Rough figures, taken from calculations and perturbed at random

sphalerite ZnTe, P-on-Te substitution directly beside Cl at a site normally held by Te by approximate HSE06 -> binding energy (positive if they attract) (Fermi level at the valence band's top) 0.72 eV
SiGe, ordered as zinc blende (the real alloy is random), As_Si substitutional defect with an interstitial H atom as its nearest neighbour by approximate HSE06 (remark: As_Si–H_i can rearrange into a lower defect) -> complex binding energy, As_Si(+1) + H_i(+1) → As_Si–H_i(+2) -0.4 eV